Estimated by a model fitted to DFT

At the ML-predicted r2SCAN+rVV10 level, P63/mmc Re(10-10) on F-43m CdTe(110) (remark: this method failed a lab check: work of separation) shows a work of separation of 1.84 J/m².
According to ML-predicted r2SCAN+rVV10, P4/mmm CoPt(101) on Pm-3m NbO(110) has a work of separation of 2.02 J/m².